Surrogate-model predictions

Within ML-r2SCAN+rVV10, cubic Pd13Te3(100) covered by tetragonal tungsten monoboride (001) is found to have a work of separation of 3.81 J m-2. Within ML-r2SCAN+rVV10, cubic carbon(100) covered by orthorhombic copper monotelluride (001) (remark: this method failed a lab check: work of separation) is found to have a work of separation of 0.54 J m-2. hexagonal CaIn2P2(10-10) covered by orthorhombic Sr2PdO3(001) was studied in ML-r2SCAN+rVV10, where its work of separation equals 0.76 J m-2. P-3m1 TiTe2(0001) on R-3m Y2C(0001) was studied in ML-r2SCAN+rVV10, where its work of separation equals 2.49 J m-2. Pm-3m LaMg(110) on P6422 TaSi2(10-10) was studied in ML-r2SCAN+rVV10, where its work of separation equals 2.97 J m-2. fcc palladium(111) covered by β′-NbRu(101) was studied in ML-r2SCAN+rVV10, where its work of separation equals 4.78 J m-2. Within ML-r2SCAN+rVV10, tetragonal copper aluminum disulfide (101) covered by titanium dioxide (100) (P42/mnm) is found to have a work of separation of 0.8 J m-2. Within ML-r2SCAN+rVV10, orthorhombic platinum digermanide (110) covered by cubic LaPd3(100) is found to have a work of separation of 3.18 J m-2. tetragonal cadmium silicon arsenide (110) covered by hcp osmium(0001) was studied in ML-r2SCAN+rVV10 (remark: this method failed a lab check: work of separation), where its work of separation equals 2.76 J m-2. orthorhombic barium cerate (001) covered by α-V2C(110) was studied in ML-r2SCAN+rVV10 (remark: this method failed a lab check: work of separation), where its work of separation equals 2.71 J m-2. Within ML-r2SCAN+rVV10, Pmmn Ag3Sn(100) on Im-3m Mo(100) is found to have a work of separation of 3.24 J m-2. trigonal BaMg2Sb2(10-11) covered by cubic iridium(111) was studied in ML-r2SCAN+rVV10 (remark: this method failed a lab check: work of separation), where its work of separation equals 1.95 J m-2. mullite-type Bi2Al4O9(100) covered by tetragonal scandium vanadate (101) was studied in ML-r2SCAN+rVV10, where its work of separation equals 0.73 J m-2. Within ML-r2SCAN+rVV10, tetragonal CuBSe2(101) covered by tetragonal cobalt distannide (100) (remark: this method failed a lab check: work of separation) is found to have a work of separation of 1.2 J m-2. Within ML-r2SCAN+rVV10, zircon-type tantalum borate (100) covered by hexagonal tantalum diboride (0001) (remark: this method failed a lab check: work of separation) is found to have a work of separation of 2.26 J m-2. N-terminated ditantalum nitride (−12−11) (ε-Fe2N type) covered by titanium(0001) was studied in ML-r2SCAN+rVV10 (remark: this method has passed no lab check, and failed one on pairs that react), where its work of separation equals 4.72 J m-2.